Approximate values from a learned model (not calculations).

We ran ML-r2SCAN with HSE06 band edges on the point defect Ga_Sc in strontium scandium gallium selenide (Sr₂ScGaSe₅) [Cmc2₁] (remark: further charges may be stable) and found that its acceptor level (0/−1) above Ev is 2.03 eV.
We ran ML-HSE06 on the point defect Li_Te in Al₄GeSb₂Te [I4̄2m] (remark: further charges may be stable) and found that its acceptor level (0/−1) above Ev is 0.58 eV.
We ran ML-HSE06 on the point defect Nᵢ in scandium gallium nitride (ScGaN₂) [Pmc2₁] (remark: further charges may be stable) and found that its acceptor level (0/−1) above Ev is 1.95 eV.
We ran ML-r2SCAN with HSE06 band edges on Si vacancy in Sm2SiO4Te [P21/c] (remark: further charges may be stable; 4f levels left out) and found that its acceptor level (0/−1) above Ev is 0.62 eV.
We ran ML-DD-RSH-CAM on the point defect Nb_Hf in perovskite HfCaS₃ (remark: further charges may be stable) and found that its acceptor level (0/−1) above Ev is 1.78 eV.
When Ta on Mo's site in Li4MoO5 [I4/m] is calculated with ML-r2SCAN with HSE06 band edges (remark: further charges may be stable), the acceptor level (0/−1) above Ev is 1.13 eV.
When the point defect Ho_Ba in Ag₅Tl₅Ce₂Ba₄S₁₂ [C2/m] is calculated with ML-r2SCAN with HSE06 band edges (remark: further charges may be stable; 4f levels left out), the acceptor level (0/−1) above Ev is 1.82 eV.
When the point defect S_F in gallium aluminum fluoride (GaAlF₆) [R3̄] is calculated with ML-r2SCAN with HSE06 band edges (remark: further charges may be stable), the acceptor level (0/−1) above Ev is 6.14 eV.
We ran ML-r2SCAN+rVV10 with HSE06 band edges on the point defect N_S in barium strontium tin sulfide (BaSr₃SnS₅) [P1] (remark: further charges may be stable) and found that its acceptor level (0/−1) above Ev is 0.65 eV.
When the point defect Rb_Ba in barium magnesium telluride (BaMgTe₂) [Pnma] is calculated with ML-r2SCAN+rVV10 with HSE06 band edges (remark: further charges may be stable), the acceptor level (0/−1) above Ev is 0.17 eV.
We ran ML-HSE06 on the point defect Se_Y in Y₂SeS₂ [Pnma] (remark: further charges may be stable) and found that its acceptor level (0/−1) above Ev is 0.80 eV.
When the point defect Mg_Se in bismuth ruthenium selenide (BiRuSe) [P2₁/c] is calculated with ML-r2SCAN with HSE06 band edges (remark: further charges may be stable), the acceptor level (0/−1) above Ev is 0.33 eV.